{"formula": "GaPbF5", "sg": "Immm", "xc": "ML-DFT-r2SCAN", "B/G": 3.3}